These calculated values have been blurred a little, so none is exact

We ran approximate r²SCAN on diffusion of the Ti_Mg-Va_Mg complex in rock-salt MgO (space group Fm3̄m, cubic) (neutral) and found that its energy barrier for three-dimensional migration is 3.06 eV.